The numbers that follow are not calculations or measurements: all are machine-learned estimates of what the specified method would give. Some random noise has been added.

If ML-r2SCAN is used for the Al_i defect in the interfacial region of V3Ge/Si(110) (remark: an idealized interface), the resulting segregation energy (final minus initial energy as the dopant leaves the semiconductor interior for the best interface site) is -2.5 eV.
According to ML-HSE06, the pair binding energy (energy of the isolated neutral defects minus that of the neutral pair) for a complex of Hf occupying one Si site and a single Si vacancy at nearest-neighbour separation in SiGe (F-43m) equals 2.9 eV.
For the dopant segregation energy (best interface site relative to the semiconductor interior, negative if the interface is preferred) of the Ag interstitial at the SiGe(110) face beneath a layer of Ti5Ge3 (remark: an idealized interface), ML-r2SCAN yields -1.3 eV.
With the ML-HSE06 functional, the capture energy (drop in energy on adding one neutral interstitial to the neutral cluster) for interstitial Mo held at a vacancy with two B on neighbouring lattice sites in silicon works out to 3.7 eV.
The ML-HSE06 result for the defect-defect binding energy of SiGe, ordered as zinc blende (the real alloy is random) with an extra Cr atom between lattice sites sitting right next to a single As atom replacing Ge (remark: all defects neutral) is 0.1 eV.
For Cr at an interstitial site and the Al_i defect in adjacent positions in the Ge (Fd-3m) lattice, ML-HSE06 gives the pairing energy (isolated neutral defects minus neutral pair, positive if bound) as 0.9 eV.
For a system consisting of θ-Al2O3 with the Sn_Al substitutional defect sitting right next to an empty Al lattice site, the ML-HSE06 pairing energy (isolated neutral defects minus neutral pair, positive if bound) is 5.8 eV.
